# Approximate values from a learned model (not calculations)

K6VCu9Pt2O18 in P-1 was studied in ML-r2SCAN+U, where its K/μ equals 2.32.
orthorhombic Al4 Ba1 Co1 in No. 51 was studied in ML-r2SCAN, where its bulk modulus of elasticity equals 52 GPa.
tetragonal Cr1 Fe1 In1 S4 in No. 91 was studied in ML-r2SCAN, where its second-order elastic constant C33 equals 112 GPa.
tetragonal Fe1 Pd1 Sb1 in No. 119 was studied in ML-r2SCAN, where its ε″ (interband, 0.5 eV) equals 51.